Surrogate-model predictions

ferroelectric orthorhombic HfO₂, W–C defect pair (WHf–CHf); ML-predicted HSE06; binding energy Eb (positive = bound) for neutral pair from neutral constituents 0.63 eV